Output of a DFT surrogate for real and hypothetical materials (not simulated directly):

tetragonal intermetallic Co3Pt in P4/mmm, No. 123 by ML-r²SCAN -> total DOS at the Fermi energy calculated with SOC 0.73 per eV per atom
Hf3Co13Si11 in Amm2 by ML-r²SCAN -> cohesive energy of the solid 5.43 eV per atom
Tm2Ir3Rh3 in P3 by ML-r²SCAN -> longitudinal wave velocity 4.57 km s⁻¹
trigonal Ti3ScSb2P2 in P3m1, No. 156 by ML-r²SCAN -> K/μ 1.66